Rough figures, taken from calculations and perturbed at random.

For the segregation energy per defect of the C-segregated Σ5(210) GB of Cu (2-fold cell, interstitial position 2), approximate HSE06 (Ansatz, on a learned potential's structure, coarse mesh) yields -0.59 eV.
For a Σ5(310) grain boundary in Mo with S at interstitial site 1 and O at interstitial site 2, approximate r2SCAN gives the segregation energy per defect as -2.78 eV.
This section concerns a Σ = 9 (114) CSL boundary in molybdenum with the atom at the expanded site replaced by sulfur, whose segregation energy per defect in approximate r2SCAN (VASP, on a learned potential's structure, cutoff ev: 450, mesh ang: 32, semicore: True) is about -1.18 eV.
Going by approximate r2SCAN (Ansatz, relaxing), the segregation energy per defect for the Mo Σ17(334) GB with a tight-site vacancy should be -3.41 eV.
Applied to the Ru(10-13) GB with C_Ru at the expanded site, approximate HSE06 (VASP, on a learned potential's structure, mesh ang: 24) gives the segregation energy per defect as 1.1 eV.
The entry for a Σ5(210) grain boundary in Ir with O in hole 2 and F for its roomy atom and B for its tight atom, in a 2-fold cell records the approximate r2SCAN segregation energy per defect as about -1.25 eV.
Note on the Σ5(310) GB of Mo with C replacing Mo at the compressed site and N and O interstitials at sites 1 and 2 respectively: segregation energy per defect with approximate r2SCAN is about -1.89 eV.
Within approximate LDA (VASP, on a learned potential's structure, mesh ang: 32), the segregation energy per defect for the Ru (31-40) grain boundary with O at interstitial site 1 comes to about -2.21 eV.
